Every entry in this file is a machine-learned estimate of what the listed functional would return, not a calculated or measured result. Some random noise has been added.

Result for an extra Ru atom between lattice sites attached to the Mg2V cluster in α-germanium, estimated HSE06 hybrid DFT level, interstitial trapping energy (energy before capture minus energy after, neutral charge states throughout): 2.3 eV.
Evaluating the defect-pair binding energy (all species neutral, positive for attraction) for the B adatom adjacent to Si substituting for Te in MoTe$_{2}$ monolayer with estimated HSE06 hybrid DFT gives 0.53 eV.
The segregation energy per atom (most stable interface position minus a position inside the semiconductor) that estimated r2SCAN meta-GGA assigns to an interstitial Hf atom placed at the PtGe-on-Si(001) interface (remark: an idealized interface) is -2.9 eV.
Q: What is the estimated HSE06 hybrid DFT binding energy (neutral defects, positive means attraction) for a defect pair of F at an interstitial site and a substitutional vanadium impurity at the Al site in B3 AlAs? A: 2.0 eV.
For a Hf(Ge)-Znᵢ pair in zincblende Si₀.₅Ge₀.₅ (F4̄3m, no. 216, an ordered alloy), we find the estimated HSE06 hybrid DFT binding energy (neutral defects, positive = bound) to be about 1.0 eV.
